ML-r2SCAN+rVV10 gives amorphous Ta71Al29 oxide (remark: a learned potential made the glass) a Young's modulus E of 96 GPa.

ML-r2SCAN+rVV10 predicts that amorphous aluminum barium silicon oxynitride (Al0.52Ba0.32Si0.16O0.848N0.381) (remark: a learned potential made the glass) has a Young's modulus E of 87 GPa.

ML-r2SCAN+rVV10 predicts that a-Al0.62Si0.26P0.12Ox (remark: a learned potential made the glass) has a Young's modulus E of 101 GPa.

ML-r2SCAN+rVV10 predicts that a-As0.64Te0.26Ge0.1 (remark: a learned potential made the glass) has a Young's modulus E of 25.2 GPa.

ML-DFT (r2SCAN) predicts that Fe0.6Ta0.27W0.13 metallic glass (remark: a learned potential made the glass; the modulus is about 15% above a fully relaxed glass's) has a Young's modulus E of 159 GPa.

ML-DFT (r2SCAN) gives a-N0.55Zr0.33Ni0.12 (remark: a learned potential made the glass; the modulus is about 15% above a fully relaxed glass's) a Young's modulus E of 154 GPa.

ML-r2SCAN+rVV10 predicts that a-Ge0.93Ba0.07Ox (remark: a learned potential made the glass) has a Young's modulus E of 48.1 GPa.

ML-r2SCAN+rVV10 gives a-Sn0.42Ba0.36Si0.22Ox (remark: a learned potential made the glass) a Young's modulus E of 63 GPa.